Values estimated by a neural network for known or invented materials:

the Si$_{0.1875}$Ge$_{0.8125}$/Si$_{0.21875}$Ge$_{0.78125}$ heterojunction, (001) orientation, at the in-plane lattice constant of GaAs was studied in ML-HSE06+SOC (remark: this method failed a lab check), where its CBO (Si$_{0.21875}$Ge$_{0.78125}$ relative to Si$_{0.1875}$Ge$_{0.8125}$) equals -0.02 eV.
the Zn$_{0.625}$Mg$_{0.375}$S$_{0.625}$Se$_{0.375}$/Hg$_{0.5}$Zn$_{0.5}$S heterojunction, (110) orientation, at the in-plane lattice constant of Hg$_{0.5625}$Zn$_{0.4375}$S$_{0.5}$Se$_{0.5}$ was studied in ML-HSE06+SOC (remark: this method failed a lab check), where its CBO (Hg$_{0.5}$Zn$_{0.5}$S relative to Zn$_{0.625}$Mg$_{0.375}$S$_{0.625}$Se$_{0.375}$) equals -1.14 eV.